Source of all values: a machine-learned model estimating the named method's output, not calculations or measurements. Some random noise has been added.

With exchange and correlation described by ML-predicted HSE, the binding energy of the complex (neutral defects, positive means attraction) for Ag on Hf's site next to Co on Hf's site in HfZrO4 (Pc, an ordered alloy) is 0.5 eV.
With exchange and correlation described by ML-predicted HSE, the binding energy for ML MoSe₂ with an extra Mo atom on the monolayer sitting right next to Ba on the Mo sublattice (remark: all defects neutral) is about 2.08 eV.
The entry for Ptᵢ–Taᵢ in CuAu-I ordered In₀.₅Ga₀.₅As (P-4m2, an ordered alloy) records the ML-predicted HSE complex binding energy (energy released on pairing) for neutral pair from neutral constituents as 1.02 eV.
Going by ML-predicted HSE, the binding energy E_b for neutral defects (positive means attraction) for a Cl-for-O substitution next to a Zn-for-Ti substitution in rutile TiO2 should be 3.7 eV.
The entry for the Re–Re complex (Re$_\text{Be}$–Re$_\text{Be}$) in wurtzite beryllia (P6$_3$mc, No. 186) records the ML-predicted HSE complex binding energy (neutral pair from neutral constituents, positive = bound) as 2.0 eV.
Method: ML-predicted HSE; property: binding energy (energy released on pairing) for neutral defects; structure: a S–Sb defect pair (S(O)–Sb(O)) in ZnO; value: -0.4 eV.
Question: For a Zn–Cu defect pair (Zn_i–Cu_i) in cuprite (copper(I) oxide), what is the binding energy E_b for neutral pair from neutral constituents (isolated defects minus complex) in ML-predicted HSE? Answer: 1.43 eV.
Density functional theory with ML-predicted HSE puts the pairing energy for neutral pair from neutral constituents (energy cost of separating the pair) for P on O's site next to interstitial C in Cu2O (Pn-3m) at 1.1 eV.
If ML-predicted HSE is used for Ca on Zn's site next to interstitial Pt in zinc-blende ZnSe (F-43m), the resulting E$_{bind}$ (neutral defects, energy cost of separating the pair) is 0.77 eV.
Next is the hafnium–palladium complex (Hf<sub>i</sub>–Pd<sub>i</sub>) in fluorite CaF<sub>2</sub>, where ML-predicted HSE puts the E<sub>bind</sub> (neutral pair from neutral constituents, positive = bound) at 2.3 eV.
